Ni4P6ON12 in I-43m, at 300 K by ML-r²SCAN -> thermal diffusivity α (lattice only) 9 mm²/s
Mo4SeS3O4 in P1, #1, vacancy on the O sublattice (VO), optimal growth conditions for forming the defect by ML-r²SCAN+rVV10 with HSE06 band edges (remark: further charges may be stable) -> defect formation energy of the -1 charge state for EF at the valence band edge 2.7 eV
intermetallic PdAu2Al3 in P4/mmm, #123 by ML-r²SCAN -> interband contribution to ε2 at 2 eV 23
CsTe2 in I-42d by ML-r²SCAN+rVV10 -> ab-plane hole mass 3 m_0
Ba3AcScS6 (barium actinium scandium sulfide) in R-3c, #167 by ML-r²SCAN+rVV10 -> hole effective mass along the c axis 1.4 m_0
Ta2GeO6 in P42/mnm, #136 by ML-r²SCAN -> effective mass of conduction electrons within the a–b plane 2.8 m_0
Ca4Mg3Mn6P5 in P-43m by ML-r²SCAN+rVV10 -> √⟨v_F²⟩ 1.9 ×10⁵ m/s
HfZr2NiCu2Al3 in Amm2 by ML-r²SCAN -> absorption cross section per particle volume (C_abs/V) for a small sphere immersed in water, 700 to 1350 nm 4.8 μm²/μm³
intermetallic CoPt7W3 in I4/mmm, #139 by ML-r²SCAN -> single-crystal elastic constant C12 209 GPa
intermetallic Ca3Pd12In in P4/mmm, #123 by ML-r²SCAN -> absorption cross section per particle volume (C_abs/V) for a small sphere immersed in water, 400 to 700 nm 18 μm²/μm³
Hg3Nb2S8 in P-4n2 by ML-r²SCAN -> phonon free energy Fph(298 K) -23 meV per atom
W2C(010)/VTc(111) interface by ML-r²SCAN+rVV10 -> work function difference (film minus the substrate) 0.6 eV
intermetallic Al2BiPt7Au2 in P1, #1 by ML-GGA-PBEsol -> DOS at the Fermi level 0.45 per eV per atom
AgInTe2(001) grown on InGaAs2(100) [zincblende (110)] by ML-r²SCAN+rVV10 with HSE06 band edges -> conduction band step from the substrate to the film 0.2 eV
double perovskite OsNiCa2O6 by ML-r²SCAN+U -> absorptance averaged over the solar spectrum in the opaque limit 78 %
CsCeTeS in P-6m2 by ML-r²SCAN+rVV10 shifted to the HSE06 gap -> E_onset (direct absorption, α = 1/μm) 2.7 eV
Np4Cl9O4F3 in P42/mnm, #136 by ML-r²SCAN+rVV10 shifted to the HSE06 gap -> E_onset (direct absorption, α = 10/μm) 3.3 eV
intermetallic SrZnAl2Sn in Imm2, #44 by ML-r²SCAN -> E_form (SOC) -0.3 eV/atom
Ca3Fe6P6Rh10 in R3m, #160 by ML-r²SCAN -> lowest bare plasma energy over all polarisations 1.5 eV
Rb3AuGe4 (rubidium gold germanide) in Pmmn, #59 by ML-r²SCAN -> elastic modulus 23 GPa
intermetallic Mn3Sn2 in I4/mmm, #139 by ML-r²SCAN -> smallest intraband plasma frequency 2.8 eV
rhombohedral LaAlO3(01-12)/AlGa3N4(010) [wurtzite (11-20)] interface, coincidence cell 2 by ML-r²SCAN+rVV10 -> closest atomic contact across the interface 1.8 Å
La2Te2O in Cmcm, #63 by ML-r²SCAN -> m*_pol (electron) 0.7 m_0
CaAcLiSe3 (calcium actinium lithium selenide) in Cmcm, #63, (001) slab, from the bulk band edges by ML-HSE -> electron affinity 3.0 eV
copper tantalum nitride in R-3m, #166 by ML-r²SCANh -> predicted smallest direct gap 1.7 eV
Mg3AsIr6Pd3Rh4 in R-3m, #166 by ML-r²SCAN -> E_form (SOC) -0.2 eV/atom
hafnium digermanide in P6222, #180 by ML-r²SCAN -> phonon free energy Fph(1000 K) -416 meV per atom
intermetallic VPd3In2 in P4/mmm, #123 by ML-r²SCAN -> mean ε2 over 800–2500 nm (interband only, no Drude term) 41
Cs2Mg3Te4 (cesium magnesium telluride) in Ibam, #72, at 300 kelvin by ML-r²SCAN -> frequency below which phonons contribute 90% of κL 105 1/cm
Hf2RhIrAs2 (hafnium rhodium iridium arsenide) in Pm, #6, Fe on the As site (FeAs), optimal growth conditions for forming the defect by ML-r²SCAN with HSE06 band edges (remark: further charges may be stable) -> defect formation energy of the -1 charge state for EF at the valence band edge 2.5 eV
Ra8As5S in I-4, #82 by ML-r²SCAN+rVV10 -> Debye temperature TD 155 K
Gd4IrAg2 in R-3m by ML-r²SCAN -> single-crystal elastic constant C44 25 GPa